Estimates, from a fitted model

# ML-estimated average atomic volume [Å^3]; ML-estimated bulk modulus [GPa]; ML-estimated formation enthalpy [eV atom⁻¹]
Cs2BC4S4Br2F4: 22.9 9 -1.01
Gd3Hf3O10F (P21/c, no. 14): 13.17 170 -3.86
CuH5SN6O: 10.21 19 0.01
Ba2Mg5Si8O22F2: 12.26 100 -3.33
HfZrSiN: 14.85 190 -1.38
Sm2Mn3Cu8.8Ag0.2P7: 14.65 110 -0.55
GeH12Cl2O4F6: 10.94 15 -1.42
Ag8H4ClF2Cs: 16.61 39 -0.48